Formula, Space group, Case, Functional, Result
strontium bismuth selenide SrBi2Se4, Cmcm, -, ML-r²SCAN+rVV10, predicted V(dE_g/dV) 0.47 eV
"Si0.90625Ge0.09375/Si interface, strained to Si0.28125Ge0.71875 (001)", -, -, ML-HSE06 + SOC, predicted band gap of Si0.90625Ge0.09375 0.64 eV
Ba3Cd2N2P4Zn4, I4mm, absolute temperature 300 K, ML-r²SCAN+rVV10, lattice thermal diffusivity 1.26 mm²/s
Rb2CaH2F2, I4/mmm, -, ML-DFT (r2SCAN), electron effective mass along [001] 0.97 m_e